At the ML-DFT (r2SCAN) level, a film of crystalline Ti₃AlC₄ on a-HfO₂ (remark: a learned potential made the glass; this method failed a lab check) shows an EWF of 3.52 eV.
At the ML-DFT (r2SCAN) level, a film of crystalline IrMo on a-ZrO₂ (remark: a learned potential made the glass; this method failed a lab check) shows an EWF of 4.37 eV.
According to ML-DFT (r2SCAN), a film of Mo₃Y on a-ZrO₂, interfacial oxygen 4.5 nm⁻² (remark: a learned potential made the glass; this method failed a lab check) has an EWF of 3.60 eV.
According to ML-DFT (r2SCAN), Ir3Ta on amorphous SiO2 (remark: a learned potential made the glass; this method failed a lab check) has an EWF of 4.56 eV.